Estimates from a network trained on simulations for known or invented materials (not first-principles results).

When HI5Li4 [Cm, No. 8] is calculated with ML-r2SCAN+rVV10, the mh is 1.91 m_e.
We ran ML-r2SCAN+rVV10 on Ba2Be3Br16K3Rb3 [P-1, No. 2] and found that its mh is 7.0 m_e.
When H2I3Na [Pnma, No. 62] is calculated with ML-r2SCAN+rVV10, the mh is 2.06 m_e.
We ran ML-r2SCAN+rVV10 on Br3F28S2Tl15 [P2_1/c, No. 14] and found that its mh is 6.3 m_e.
When KCa2NpCl8 [P2/m] is calculated with ML-r2SCAN+rVV10, the mh is 36 m_e.
We ran ML-r2SCAN+rVV10 on ErHO3Se3Te2 [C2/m, No. 12] and found that its mh is 0.63 m_e.
We ran ML-r2SCAN+rVV10 on Sc2InGa3As6 [P-4m2] and found that its mh is 0.55 m_e.
When B4S13Sr7 [I4/mcm, No. 140] is calculated with ML-r2SCAN+rVV10, the mh is 2.37 m_e.
We ran ML-r2SCAN+U on Ba2F6OSe [C2/c, No. 15] and found that its mh is 10.1 m_e.
We ran ML-r²SCAN on BrLuSe [Pmmn, No. 59] and found that its mh is 0.62 m_e.
We ran ML-r²SCAN on K4PbU3O12 [Im-3m] and found that its mh is 2.89 m_e.
When C7Li4O2SCu [C2/c] is calculated with ML-r2SCAN+rVV10, the mh is 2.64 m_e.